Machine-learning estimates for real and hypothetical materials:

[ML-r2SCAN meta-GGA] tetragonal AgCu2TaSe4 (P-42m, tetragonal): predicted E_gap = 1.71 eV